Values estimated by a neural network for materials that may not exist:

When HfCoCuAl [P-3m1] is calculated with ML-r²SCAN, the plasma frequency is 3.08 eV.